These calculated values have been blurred a little, so none is exact

* hexagonal GeO2, nearest-neighbor pair of substitutional N on the O sublattice and Al at a Ge site: approximate HSE06 thermodynamic +1/0 level above the valence band 3.08 eV
* m-HfO2, Sc on Hf's site next to Sn on Hf's site: approximate HSE06 (remark: the host may rearrange around Sc_Hf(+1)) pair binding energy (Sc_Hf(+1) + Sn_Hf(+1) → Sc_Hf–Sn_Hf(+2)) 0.24 eV
* wurtzite GaN, H_i in charge state +1: approximate HSE06 migration enthalpy (within the (0 0 1) plane) 0.91 eV
* HfSiO4 (I41/amd), 1NN complex of the Y-on-Hf substitution with La at a site normally held by Hf: approximate HSE06 pair binding energy for a Fermi level at the conduction band's bottom -0.02 eV
* ZrO2 (P21/c), interstitial F diffusion, monoclinic, charge +1: approximate r2SCAN (remark: The r2SCAN search in 96 sites also met a path whose top is at only about 1.8 eV; The lowest form's or the saddle's largest moves, in the smaller cell and then in HSE06, add up to over 0.8 Å, so HSE06's value is less sure; At the highest saddle the closed shell isn't the lowest electronic state; If the spin changes on the way, to 2 unpaired electrons, the barrier in r2SCAN could be as low as 1.91 eV) energy barrier for diffusion (excluding formation) (within the (1 0 0) plane) 1.92 eV
* C (Fd-3m), interstitial Al carrying total charge +3, diamond-cubic: approximate r2SCAN migration barrier (in all three dimensions) 1.79 eV
* diamond cubic Si, gallium substituting for silicon paired with interstitial manganese: approximate HSE06 pair binding energy for a Fermi level at the conduction band's bottom 0.48 eV
* α-quartz SiO2, O interstitial in the first coordination shell of a single H interstitial: approximate HSE06 binding energy evaluated at mid-gap 3.31 eV
* α-Al2O3, C on Al's site next to Ca on Al's site: approximate HSE06 (remark: C_Al–Ca_Al(-6) can rearrange into a lower defect; C_Al–Ca_Al(-6) has rearranged away from the named sites; the host may rearrange around C_Al–Ca_Al(-6); C_Al–Ca_Al(-6) may not be converged; the host may rearrange around C_Al(-3)) binding energy (positive if they attract) (C_Al(-3) + Ca_Al(-1) + 2 e⁻ → C_Al–Ca_Al(-6)) 1.06 eV
* wurtzite AlN, one N atom in an interstitial position adjacent to Y at a site normally held by Al: approximate HSE06 +2/+1 charge-state transition energy above the VBM 0.75 eV
* 2H-WS2 (P63/mmc), Mo-on-W substitution next to a vacant W site: approximate HSE06 0/-1 ionization level above the VBM 0.09 eV
* rutile TiO2, single Nb atom replacing Ti and F on the O sublattice on neighbouring sites: approximate HSE06 (remark: sensitive to the host's soft mode) transition level for +1/0 relative to the VBM 3.28 eV
* zinc-blende ZnSe, aluminum replacing a zinc atom paired with a missing zinc atom: approximate HSE06 complex binding energy for total charge -1 0.86 eV
* bixbyite Sc2O3, N on O's site next to a vacancy of Sc: approximate HSE06 E(-3/-4) − E_VBM 3.44 eV
* hexagonal La2O3, nearest-neighbour configuration of the Si-on-La substitution and the Zr_La substitutional defect: approximate HSE06 (remark: the host may rearrange around Si_La–Zr_La(-2)) complex binding energy for total charge -2 0.43 eV
* germanium, Sn on Ge's site next to interstitial H: approximate HSE06 binding energy (positive if they attract) (Sn_Ge(0) + H_i(-1) → Sn_Ge–H_i(-1)) -0.02 eV
* zinc-blende InP, Si_In-V_P pair: approximate HSE06 binding energy, neutral complex from neutral partners 0.6 eV
* 4H-SiC, B_Si-Sc_Si pair: approximate HSE06 (remark: at or just beyond a band edge in HSE06) transition level above valence band (+1/0) 0.16 eV
* ZrSiO4 (I41/amd), Si vacancy: approximate HSE06 (remark: v_Si(0) can rearrange into a lower defect; the host may rearrange around v_Si(0); the host may rearrange around v_Si(-1); v_Si can rearrange into a lower defect) 0/-1 level, VBM-referenced 2.14 eV
* MgO, interstitial La atom with charge +3, rock-salt: approximate HSE06 (remark: In r2SCAN a form with the displaced host atom further from the guest, or the host further rearranged, lies up to 0.9 eV below the lowest compact form; The r2SCAN search in 128 sites also met a path whose top is at only about 2.7 eV) energy barrier for diffusion (excluding formation) (in all three dimensions) 4.51 eV
* wurtzite ZnO, complex of Li on the Zn site and Sn on the Zn site: approximate HSE06 (remark: a level of Li_Zn(0) may be missing; Li_Zn probably holds its hole too weakly here) neutral complex dissociation energy 3.42 eV
* rhombohedral LaAlO3 (R-3c), Mg occupying one Al site directly beside an empty Al lattice site: approximate HSE06 (remark: the host may rearrange around Mg_Al–v_Al(0)) position of the 0/-2 level above the VBM 0.3 eV
* bulk 2H-MoS2, vacancy on the S site beside substitutional Ti on the Mo sublattice: approximate HSE06 binding energy associated with Ti_Mo(-1) + v_S(0) → Ti_Mo–v_S(-1) 0.42 eV
* zinc-blende GaAs, single Mg atom replacing Ga adjacent to a single As atom replacing Ga: approximate HSE06 pair binding energy (As_Ga(+2) + Mg_Ga(-1) → As_Ga–Mg_Ga(+1)) 0.79 eV
* InGaZnO4 (P2/m), interstitial S atoms, q = +2, ordered crystalline: approximate HSE06 migration energy (along [0 1 0]) 1.32 eV
* Mo, Zn on Mo moving with a neighbouring V_Mo, bcc: approximate r2SCAN rate-limiting migration barrier (in all three dimensions) 1.71 eV
* fluorite CeO2, nearest-neighbor pair of a missing oxygen atom and scandium at a cerium site: approximate HSE06 binding energy (positive if they attract) (Sc_Ce(-1) + v_O(+2) → Sc_Ce–v_O(+1)) 0.56 eV
* cubic Y2O3 (Ia-3), first-neighbour pair formed by the O_i defect and an interstitial O atom: approximate HSE06 complex binding energy, O_i(0) + O_i(0) → O_i–O_i(0) 0.36 eV
* rutile SnO2, Ga substituting for Sn paired with Zn on the Sn site: approximate HSE06 (remark: the host may rearrange around Ga_Sn–Zn_Sn(0); the host may rearrange around Zn_Sn(+2)) Fermi-level-dependent binding energy at the valence band's top 0.38 eV
* β-Si3N4 (P63/m), Al on Si's site next to C on N's site: approximate HSE06 transition level above valence band (+1/0) 0.03 eV
* bixbyite In2O3, N_O-Zn_In complex: approximate HSE06 energy of the +1/-1 transition below the conduction band bottom 0.26 eV
* zinc-blende ZnTe, N on Te's site next to P on Te's site: approximate HSE06 (remark: the host may rearrange around N_Te–P_Te(+2)) pair binding energy at total charge +2 1.14 eV